# Output of a DFT surrogate for possibly hypothetical materials (not calculations)

* (01-12)-oriented rhombohedral Sc4Pb3O8 surface (R-3m, rhombohedral): ML-r²SCAN work function 3.5 eV
* (212)-oriented orthorhombic PtRh3V12 surface (Pmmm, orthorhombic): ML-r²SCAN work function 4.1 eV
* (001)-oriented tetragonal Ti12Li3O4N10 surface (I-4m2, tetragonal): ML-r²SCAN+rVV10 work function 2.3 eV
* (11-20)-oriented trigonal Zn8Ag3Ca surface (P3m1, trigonal): ML-r²SCAN work function 4.0 eV
* (310)-oriented cubic Zn4CuGe6Ir8 surface (Im-3m, cubic): ML-r²SCAN work function 4.7 eV
* (100)-oriented tetragonal Zr2N surface (I4_1/amd, tetragonal): ML-r²SCAN work function 3.0 eV
* (10-10)-oriented hexagonal OsRu3 surface (P6_3/mmc, hexagonal): ML-r²SCAN work function 4.9 eV
* (10-10)-oriented rhombohedral Sr2Ba3 surface (R-3, rhombohedral): ML-r²SCAN work function 2.4 eV
* (061)-oriented orthorhombic Mg5Si6 surface (Cmmm, orthorhombic): ML-r²SCAN work function 4.0 eV
* (010)-oriented monoclinic PtCuS4 surface (P2_1/c, monoclinic): ML-r²SCAN work function 5.3 eV
* (111)-oriented cubic TaRaS3 surface (Pm-3m, cubic): ML-r²SCAN+rVV10 work function 3.8 eV
* Ag8Hg3RhSn4Se16 (Cm), (100) surface: ML-r²SCAN+D4 work function 5.4 eV